Surrogate-model predictions

Ni (111) on HfSiO4 (101) (zircon type)
functional: estimated r²SCAN+rVV10
remark: this method failed a lab check: a work of adhesion's change between two substrates
work of separation: 1.46 J/m²

orthorhombic Sb2Se3 (100) on top of tetragonal BaTiO3 (110)
functional: estimated r²SCAN+rVV10
work of separation: 0.53 J/m²

trigonal Sm2O2S (01-11) on top of tetragonal Sm2O2Te (102)
functional: estimated r²SCAN+rVV10
work of separation: 0.99 J/m²

P63/mmc Mo2GaC(0001) on P4/nmm SmSF(001)
functional: estimated r²SCAN+rVV10
remark: this method failed a lab check: work of separation
work of separation: 2.44 J/m²

B2 YbIn (100) on top of orthorhombic Nb2C (011)
functional: estimated r²SCAN+rVV10
work of separation: 2.37 J/m²

tetragonal BaWO4 (001) on top of rhombohedral NaLuS2 (10-14)
functional: estimated r²SCAN+rVV10
work of separation: 0.88 J/m²

Pnma SrZrO3(101) on Pm-3m SrTiO3(100)
functional: estimated r²SCAN+rVV10
work of separation: 3.07 J/m²

cubic TbHg (110) on top of cubic YZn (100)
functional: estimated r²SCAN+rVV10
work of separation: 2.38 J/m²

tetragonal CuInS2 (110) on top of cubic ErAuSn (110)
functional: estimated r²SCAN+rVV10
work of separation: 1.54 J/m²

P4/mmm FePd(101) on R-3m AgScO2(01-12)
functional: estimated r²SCAN+rVV10
remark: this method failed a lab check: work of separation
work of separation: 1.43 J/m²

hexagonal AlB2 (10-11) on top of orthorhombic InGaN2 (100) [wurtzite (11-20)]
functional: estimated r²SCAN+rVV10
remark: this method failed a lab check: work of separation
work of separation: 2.38 J/m²

Al (111) on Na2O (110) (antifluorite type)
functional: estimated r²SCAN+rVV10
remark: this method failed a lab check: a work of adhesion's change between two substrates
work of separation: 1.41 J/m²

Fm-3m Th(110) on Fm-3m ScB12(100)
functional: estimated r²SCAN+rVV10
work of separation: 3.7 J/m²

I4/mmm Ba2ZnN2(001) on C2/c Ba2ZnO3(001)
functional: estimated r²SCAN+rVV10
work of separation: 0.77 J/m²

trigonal Ta2C (01-11) on top of hexagonal MgTe (10-10)
functional: estimated r²SCAN+rVV10
remark: this method failed a lab check: work of separation
work of separation: 1.16 J/m²

hexagonal close-packed Os (0001) on top of rhombohedral Bi (01-12)
functional: estimated r²SCAN+rVV10
work of separation: 2.68 J/m²

orthorhombic YSi (010) on top of tetragonal Zr2Si (101)
functional: estimated r²SCAN+rVV10
work of separation: 1.93 J/m²

I4/mmm In(110) on I4/m Ti5Te4(110)
functional: estimated r²SCAN+rVV10
work of separation: 0.67 J/m²

L12 ThRh3 (100) on top of tetragonal Cu2CdGeSe4 (001)
functional: estimated r²SCAN+rVV10
remark: this method failed a lab check: work of separation
work of separation: 2.91 J/m²

cubic RbF (100) on top of cubic CaF2 (111)
functional: estimated r²SCAN+rVV10
work of separation: 0.26 J/m²

NiAl (110) on Ga-ended Ti2GaC (0001) (211 MAX type)
functional: estimated r²SCAN+rVV10
remark: this method has passed no lab check, and failed one on pairs that react
work of separation: 2.75 J/m²

tetragonal CuInS2 (101) on top of monoclinic AlNbO4 (001)
functional: estimated r²SCAN+rVV10
work of separation: 0.34 J/m²

orthorhombic YGe (111) on top of hexagonal AlN (11-20)
functional: estimated r²SCAN+rVV10
remark: this method failed a lab check: work of separation
work of separation: 1.49 J/m²

face-centered cubic Au (111) on top of trigonal Ti3O (10-11)
functional: estimated r²SCAN+rVV10
work of separation: 4.17 J/m²

P4/mbm Hf3Si2(110) on P4/nmm InBi(102)
functional: estimated r²SCAN+rVV10
work of separation: 2.43 J/m²

AgMg(110) on C-ended W2C(110) (ζ-Fe2N structure)
functional: estimated r²SCAN+rVV10
remark: this method has passed no lab check, and failed one on pairs that react
work of separation: 2.18 J/m²

cubic BaZrO3 (100) on top of orthorhombic PdSe2 (001)
functional: estimated r²SCAN+rVV10
work of separation: 0.66 J/m²

trigonal Ni2In3 (0001) on top of cubic Xe (100)
functional: estimated r²SCAN+rVV10
remark: this method failed a lab check: work of separation
work of separation: 0.18 J/m²

hexagonal ZrB2 (0001) on top of cubic Ir (100)
functional: estimated r²SCAN+rVV10
work of separation: 6.91 J/m²

NaCl-type TbTe (100) on top of tetragonal Cu2ZnSiTe4 (001)
functional: estimated r²SCAN+rVV10
remark: this method failed a lab check: work of separation
work of separation: 0.91 J/m²

TiSi2 (010) [Cmcm] on top of orthorhombic Mo2C (101)
functional: estimated r²SCAN+rVV10
work of separation: 4.7 J/m²

Ag (001) on Zr-ended ZrB2 (0001) (aluminium diboride type)
functional: estimated r²SCAN+rVV10
remark: this method has passed no lab check, and failed one on pairs that react
work of separation: 3.29 J/m²